LiAu₅Si in P4/mmm, no. 123 / ML-r2SCAN / energy of formation -0.21 eV per atom
Y₂TiO₅ in Pnma, no. 62, neutral vacancy on the Y sublattice (V_Y), Y-rich / ML-r2SCAN / defect formation energy 14.21 eV
Sc₂S₃ in Fddd, no. 70, (010) face, from the bulk band edges / ML-r2SCAN / ionization potential 5.79 eV
Sr5BeNb36O96 in Pm / ML-r²SCAN+U / bulk modulus 121 GPa